Values estimated by a neural network for known or invented materials (not first-principles results):

| crystal | symmetry | theory | plasma energy ħω_p [eV] |
|---|---|---|---|
| OHg2Cu4Ga2 | C2/m | ML-r²SCAN | 5.26 |